Values estimated by a neural network for possibly hypothetical materials (not simulated directly):

With ML-r²SCAN+rVV10 with HSE06 band edges, we obtain for Cu3Au(111) on BaO-ended BaZrO3(001) (cubic perovskite structure) an electron barrier of 2.09 eV.
Calculations on trigonal Ni$_8$O$_7$ (P$\bar{3}$m1, #164) with ML-r²SCAN and r²SCAN+rVV10 yield an electronic permittivity of 6.85.
With ML-r²SCAN+rVV10, we obtain for triclinic Th$_3$PaAg$_3$H$_6$Cl$_{14}$ (P$\bar{1}$, #2) a mean electron mass of 43 m_e.
Calculations on orthorhombic CoIrAs$_6$ (Pmmn, #59) with ML-r2SCAN meta-GGA yield an estimated band gap of 0.00 eV.
Calculations on tetragonal CuGaS$_2$(110) covered by orthorhombic Gd$_3$NbO$_7$(100) with ML-r²SCAN+rVV10 (remark: this method failed a lab check) yield a work of separation of 1.40 J/m².
With ML-HSE06 hybrid DFT, we obtain for orthorhombic CsEuZnSe$_3$ (Cmcm, #63) an estimated band gap of 0.53 eV.
Calculations on a cubic FeCo(110)/cubic TlBr(110) Schottky contact with ML-r²SCAN+rVV10 with HSE06 band edges (remark: this method failed a lab check) yield an electron barrier of -0.05 eV.
With ML-r²SCAN with hybrid band edges, we obtain for amorphous Ga0.6Ta0.4O1.9 on GaN (remark: a learned potential made the glass; this method failed a lab check) an electron barrier of 1.47 eV.
Calculations on the Ce(001)/Al$_2$O$_3$(11$\bar{2}$0) (corundum structure) interface with ML-r²SCAN+rVV10 with HSE06 band edges yield an electron barrier of 2.57 eV.
Calculations on trigonal Sr$_2$SnSe$_3$ (P$\bar{3}$m1, #164) with ML-r²SCAN+rVV10 yield an energy of formation of -1.70 eV/atom.
Calculations on Cr migration by the vacancy mechanism in CrMn5 (Cmmm) (path: the easiest) with ML-r²SCAN on a learned potential's paths yield a migration barrier of 1.06 eV.
Calculations on As–Te–Se–S glass (18 at.% As, 73 at.% Te, 6 at.% Se and 3 at.% S) with an ML model of a learned potential yield a density of 5.50 g/cm³.